Rough figures, taken from calculations and perturbed at random

Task: estimate the approximate DFT-HSE06 result for the boron–vacancy pair (BC–VC) in cubic diamond (C).
Answer: transition level above valence band (0/-1) 1.68 eV

Task: estimate the approximate DFT-HSE06 result for Sn on Hf's site next to W on Hf's site in monoclinic HfO2 in P21/c.
Answer: binding energy (positive if they attract) (Sn_Hf(0) + W_Hf(+1) → Sn_Hf–W_Hf(+1)) 0.28 eV